formula & space group & functional & ρ0 × λ [×10⁻¹⁶ Ω m²] \\
\hline
Ba4InBi & C2/c, #15 & ML-DFT (r2SCAN) & 92 \\
Ca3RhO3 & C2/m, #12 & ML-DFT (r2SCAN) & 44 \\
Ba2NiPtSb4 & Amm2, #38 & ML-r2SCAN+rVV10 & 25 \\
Ta5Mo4Cr & P4/mmm, #123 & ML-DFT (r2SCAN) & 8 \\
Y2Al6P3 & P-62m, #189 & ML-DFT (r2SCAN) & 23 \\
La8CS3Se3 & R-3m, #166 & ML-r2SCAN+rVV10 & 33 \\
ScTe & Fm-3m, #225 & ML-DFT (r2SCAN) & 12 \\
CaSrSi2 & Amm2, #38 & ML-DFT (r2SCAN) & 35 \\
Cr2Fe4Ir27Pd2Pt & P4/mmm, #123 & ML-DFT (r2SCAN) & 10 \\
Ca5Y2Al11SiC6 & P-6m2, #187 & ML-DFT (r2SCAN) & 34 \\
V2Ni3 & Fdd2, #43 & ML-DFT (r2SCAN) & 20 \\
CaCu4Mn8 & I4/mmm, #139 & ML-DFT (r2SCAN) & 25 \\
V5Ga6 & Immm, #71 & ML-DFT (r2SCAN) & 30 \\
LaSn3 & Pm-3m & ML-DFT (r2SCAN) & 9 \\
Y2Sc3Al4 & Pca21, #29 & ML-DFT (r2SCAN) & 29 \\
Mg5Ag2PdRh4 & Immm & ML-DFT (r2SCAN) & 14 \\
TiNiRuZn & Pmmm, #47 & ML-DFT (r2SCAN) & 30 \\
InAs2Al3 & C2/m & ML-DFT (r2SCAN) & 34 \\
ScPdAg & P-6m2, #187 & ML-DFT (r2SCAN) & 12 \\
Ca2Pd3InSn4 & P-4m2, #115 & ML-DFT (r2SCAN) & 16 \\
KAl4Se3 & P4/mmm, #123 & ML-DFT (r2SCAN) & 41 \\
LaScIr & Pnma, #62 & ML-DFT (r2SCAN) & 20 \\
CaGe3 & P-1, #2 & ML-r2SCAN+rVV10 & 36 \\
Ba2Au4InBi3 & P-62c & ML-DFT (r2SCAN) & 31 \\
Sc2GaSi & Amm2, #38 & ML-DFT (r2SCAN) & 16 \\
V3FeP4 & Pm, #6 & ML-DFT (r2SCAN) & 45 \\
ZrPtCuSn2 & I-4m2 & ML-DFT (r2SCAN) & 23 \\
Cu4Te & Fdd2, #43 & ML-DFT (r2SCAN) & 26 \\
Pt9AuSn2 & P4/mmm, #123 & ML-DFT (r2SCAN) & 13 \\
Ba2RhSi & P21/m, #11 & ML-DFT (r2SCAN) & 28 \\
Sc6HgP5PdSe3 & P-62m & ML-DFT (r2SCAN) & 39 \\
BaIn10Co3Ag & C2/m, #12 & ML-DFT (r2SCAN) & 31 \\